Surrogate-model predictions

Task: estimate the surrogate HSE06 result for the first-neighbour pair formed by substitutional Ca on the Al site and N on the O sublattice in theta-Al2O3 (space group C2/m).
Answer: charge-conserving binding energy for Ca_Al(-1) + N_O(+1) → Ca_Al–N_O(0) 0.96 eV